ML-r2SCAN predicts that hexagonal Au$_{2}$Ir$_{21}$Zn$_{10}$Al$_{2}$Sc$_{6}$ (P-62m) has an ω$_{p}$,max of 4.6 eV.

ML-r²SCAN+rVV10 predicts that monoclinic HfSc$_{2}$MgDy$_{6}$Po$_{11}$S$_{3}$ (P2/m) has an ω$_{p}$,max of 2.5 eV.

ML-r2SCAN predicts that monoclinic AlHf$_{4}$P$_{7}$ (Pm) has an ω$_{p}$,max of 3.5 eV.

ML-r2SCAN gives Ba3LaZn2Ag4Pt2 (Immm) an ω$_{p}$,max of 3.6 eV.

ML-r2SCAN gives monoclinic Y$_{6}$GeS$_{2}$V$_{3}$ (C2/m) an ω$_{p}$,max of 1.7 eV.

ML-r2SCAN predicts that tetragonal Ta$_{3}$PRuRhW$_{4}$ (P4/mmm) has an ω$_{p}$,max of 4.1 eV.

ML-r2SCAN gives Fe2GeGa (P4/mmm) an ω$_{p}$,max of 4.4 eV.

ML-r²SCAN+rVV10 predicts that RhV4S8 (C2/m) has an ω$_{p}$,max of 0.8 eV.

ML-r2SCAN gives Zr3CuRh2Al3 (Cmmm) an ω$_{p}$,max of 5.3 eV.

ML-r2SCAN predicts that tetragonal Ca$_{2}$Si$_{3}$SnGe$_{3}$Ru (P-4m2) has an ω$_{p}$,max of 4.6 eV.

ML-r2SCAN gives Y2NiSb (Pnma) an ω$_{p}$,max of 1.9 eV.

ML-r²SCAN+rVV10 gives monoclinic Ga$_{2}$Sr$_{2}$Ge$_{7}$Sb$_{3}$As (P2$_{1}$/m) an ω$_{p}$,max of 1.2 eV.